Learned estimates of DFT results for materials that may not exist.

* orthorhombic MgAlSbTe (space group Pmn21), Be_Al: ML-r²SCAN+rVV10, against HSE06's band edges energy separation between the deepest defect level and the nearest band edge 0.33 eV
* orthorhombic LaNiCu intermetallic (space group Imma): ML-r²SCAN cohesive energy per atom 4.3 eV atom⁻¹
* cubic IrRuSi (iridium ruthenium silicide) (space group F-43m): ML-r²SCAN net spin moment 0.00 μ_B/atom
* monoclinic C14H16O8Os (space group P21): ML-r²SCAN with spin–orbit coupling CB spin splitting 1 meV
* tetragonal AcThMg2SiAsO2 (space group P4mm): ML-HSE predicted smallest direct band-gap energy E_g,dir 0.9 eV
* tetragonal NiCo2PtN (nickel cobalt platinum nitride) (space group P4/mmm): ML-r²SCAN net spin moment 0.89 μ_B/atom
* bismuth germanate (100)/BST50(110) [perovskite (100)] interface: ML-r²SCAN+rVV10 interface dipole Δ 0.4 eV
* K2WCa2F8 (space group R-3m): ML-r²SCAN with spin–orbit coupling CB spin splitting 0 meV
* ZnGe(BO3)2 (space group R-3): ML-r²SCAN ionic part of the relative permittivity 7
* tetragonal MnPdAu intermetallic (space group I4mm): ML-r²SCAN net spin moment 0.01 μ_B/atom
* orthorhombic Rb3AuSn4 intermetallic (space group Pmmn): ML-r²SCAN with spin–orbit coupling bandgap (r2SCAN, SOC included) 0.7 eV
* tetragonal Al19In12Tc6Os7Rh15 (space group P4/nmm): ML-r²SCAN opaque-surface solar absorptance α_sol 46 %
* tetragonal (H3O)2TiF6 (space group P41212): ML-r²SCAN+rVV10 shifted to the HSE06 gap refractive index at 589 nm 1.5
* hexagonal Mg6AuIn2 intermetallic (space group P-62m): ML-r²SCAN resistivity scaling figure of merit ρλ for the best axis 12 ×10⁻¹⁶ Ω m²
* monoclinic SnSi31O64 (space group C2): ML-r²SCAN highest zone-center longitudinal optical phonon frequency 1337 cm⁻¹
* SrNaAuF6 (space group C2): ML-r²SCAN ionic part of the relative permittivity 3.3